# Estimates from a network trained on simulations for materials that may not exist (not calculations)

Ca3Cr2CoPb9O18 (C2/c); ML-r²SCAN+U and HSE06; lattice contribution to the permittivity ε_latt 16.5
SrBiF5 (C2/c); ML-r²SCAN and HSE06; lattice contribution to the permittivity ε_latt 13.9
KAmBr4 (I41/a); ML-r²SCAN and HSE06; lattice contribution to the permittivity ε_latt 4.7
K2GaSb (Cmcm); ML-r²SCAN and r²SCAN+rVV10; lattice contribution to the permittivity ε_latt 4.03